| Compound | Space group | System | Method | ρc_v [MJ/(m³ K)] |
|---|---|---|---|---|
| InTeSe$_3$ | P2$_1$/c | at 300 K | ML-r2SCAN+rVV10 | 1.4 |
| MgSO$_4$ | Pnma | at 300 K | ML-DFT (r2SCAN) | 2.3 |
| BeCd$_4$O$_5$ | P$\bar{4}$2$_1$m | at 300 K | ML-DFT (r2SCAN) | 2.4 |
| Mg$_4$SiGe | Fmm2 | at 300 K | ML-DFT (r2SCAN) | 1.8 |
| trigonal W$_2$ZrO$_8$ | - | at 300 K | ML-DFT (r2SCAN) | 1.9 |
| V$_3$O$_4$ | P6$_3$/m | at 300 K | ML-DFT (r2SCAN) | 2.9 |
| MgB3C2N | C2/c | at 300 K | ML-DFT (r2SCAN) | 2.1 |
| HoRbSe$_2$ | R$\bar{3}$m | at 300 K | ML-r2SCAN+rVV10 | 1.3 |
| AlScSr$_2$S$_5$ | Cmc2$_1$ | at 300 K | ML-r2SCAN+rVV10 | 1.6 |
| ZnMnCa$_2$S$_4$ | C2/m | at 300 K | ML-DFT (r2SCAN) | 1.9 |
| Be$_2$Mg$_6$Ba$_9$Ge$_3$Se$_{20}$ | P$\bar{1}$ | at 300 K | ML-r2SCAN+rVV10 | 1.4 |
| RaRbP | P$\bar{6}$2m | at 300 K | ML-r2SCAN+rVV10 | 1.1 |
| GaSi6AsN10 | P-1 | at 300 K | ML-DFT (r2SCAN) | 2.1 |
| Cu$_3$ZnO$_6$H$_6$Br$_2$ | R$\bar{3}$m | at 300 K | ML-DFT (r2SCAN) | 2.3 |
| K2Ra3LiNpAg6S10 | P-1 | at 300 K | ML-DFT (r2SCAN) | 1.6 |
| orthorhombic EuI$_2$ | Pbca | at 300 K | ML-r2SCAN+rVV10 | 1.0 |
| CrCuSc$_3$S$_7$ | P1 | at 300 K | ML-DFT (r2SCAN) | 2.0 |
| MgCuV4O12 | P21/m | at 300 K | ML-r2SCAN+U | 2.4 |
| Ca2AlTaO6 | P21/c | at 300 K | ML-DFT (r2SCAN) | 2.8 |
| MgZn$_2$S$_3$ | Pmmn | at 300 K | ML-DFT (r2SCAN) | 1.8 |
| Ga2S3 | Cc | at 300 K | ML-r2SCAN+rVV10 | 1.7 |
| Ra16H21Br8F3 | P-3m1 | at 300 K | ML-DFT (r2SCAN) | 1.2 |
| monoclinic Mg2NpPuN4 | P2/m | at 300 K | ML-DFT (r2SCAN) | 2.6 |
| BiPPb3O9 | I41/amd | at 300 K | ML-DFT (r2SCAN) | 2.2 |